Estimated by a model fitted to DFT

Calculations on Pnma Ni3B(011) on P42/nmc ZrO2(001) with ML-estimated r2SCAN+rVV10 (remark: this method failed a lab check: work of separation) yield a work of separation of 1.7 J/m². With ML-estimated r2SCAN+rVV10, we obtain for Fm-3m CaS(100) on Pnma LaCrO3(100) a work of separation of 0.9 J/m². With ML-estimated r2SCAN+rVV10, we obtain for NiSi (001) grown on Ba2ZnSb2 (010) (remark: this method failed a lab check: work of separation) a work of separation of 1.3 J/m². With ML-estimated r2SCAN+rVV10, we obtain for HfH2 (101) grown on TaSb2 (001) a work of separation of 2.5 J/m². With ML-estimated r2SCAN+rVV10, we obtain for F-43m CdSe(100) on Pna21 ZnCl2(010) a work of separation of 0.8 J/m². Calculations on ThP (100) grown on MgO (100) with ML-estimated r2SCAN+rVV10 (remark: this method failed a lab check: work of separation) yield a work of separation of 0.6 J/m². With ML-estimated r2SCAN+rVV10, we obtain for RuAl(110) on Ta-ended TaN(0001) (tungsten carbide structure) (remark: this method has passed no lab check, and failed one on pairs that react) a work of separation of 5.6 J/m². With ML-estimated r2SCAN+rVV10, we obtain for Lu (0001) grown on hexagonal GaN (10-10) (remark: this method failed a lab check: work of separation) a work of separation of 3.2 J/m². Calculations on Pm-3m CoAl(110) on P-3m1 Pr2O3(01-11) with ML-estimated r2SCAN+rVV10 (remark: this method failed a lab check: work of separation) yield a work of separation of 1.4 J/m². Calculations on Mg (0001) grown on Hf2Si (211) with ML-estimated r2SCAN+rVV10 yield a work of separation of 2.1 J/m². With ML-estimated r2SCAN+rVV10, we obtain for Im-3m Li(111) on P-6m2 WC(10-10) a work of separation of 2.9 J/m². Calculations on CdSnAs2 (101) grown on InGaO3 (10-10) with ML-estimated r2SCAN+rVV10 yield a work of separation of 0.5 J/m². Calculations on TiAl3 (112) grown on cubic HfO2 (110) with ML-estimated r2SCAN+rVV10 (remark: this method failed a lab check: work of separation) yield a work of separation of 1.5 J/m². With ML-estimated r2SCAN+rVV10, we obtain for hexagonal GaN (11-20) grown on CaPtF6 (01-12) a work of separation of 1 J/m². Calculations on I41md TaAs(001) on I4/mmm Hf3Te2(001) with ML-estimated r2SCAN+rVV10 yield a work of separation of 1.4 J/m². Calculations on R-3m PdCoO2(01-12) on Pnma HfSi(001) with ML-estimated r2SCAN+rVV10 yield a work of separation of 2.5 J/m².